Compound	Symmetry	System	Theory	Remark	Result
orthorhombic Ga2NiSm	No. 65	-	ML-r²SCAN	-	heat of formation -0.69 eV per atom
AlSb/Cd0.5Zn0.5Te heterojunction grown on InP(001)	-	-	ML-HSE06+SOC	this method failed a lab check	valence band discontinuity ΔE_v (positive if higher in AlSb) 0.32 eV
Co-B-Ge glass (36 at.% B and 10 at.% Ge, balance Co)	-	-	ML-r²SCAN	a learned potential made the glass	formation energy per atom (E_form) -0.01 eV per atom
monoclinic NTc4(1 0 -1) surface	No. 12	-	ML-r²SCAN	-	surface energy σ 2.28 J/m^2
orthorhombic SiTi2Zr4(0 2 3) surface	No. 63	-	ML-r²SCAN	-	surface energy σ 1.85 J/m^2
monoclinic Cl4NaOTa(1 0 2) surface	No. 5	-	ML-r2SCAN+rVV10	-	ionization energy 7.95 eV
ZrMo5Au2	Fmmm	-	ML-r²SCAN	-	heat of formation -0.04 eV per atom
orthorhombic phosphorus(V) oxide (P2O5)	No. 62	N replacing O	ML-r2SCAN+rVV10 with HSE06 band edges	further charges may be stable	acceptor ionization energy (0/−) 2.26 eV
tetragonal BaCuFSe	No. 129	O replacing F, optimal growth conditions for forming the defect	ML-r2SCAN with HSE06 band edges	further charges may be stable	defect formation enthalpy with the Fermi energy at midgap -0.31 eV
Hf(0001) on BaO(001) (rock salt structure)	-	-	ML-r2SCAN+rVV10	this method failed a lab check	work of separation 1.40 J/m^2
Si-Pb-O glass (cation ratio Si:Pb = 94:6)	-	-	ML-r2SCAN+rVV10	a learned potential made the glass	density (d) 2.55 g/cm^3
trigonal Ca2F8KLa2O4Rb	No. 156	calculated at 300 K	ML-r²SCAN	-	monoisotopic lattice thermal conductivity 1.53 W/m-K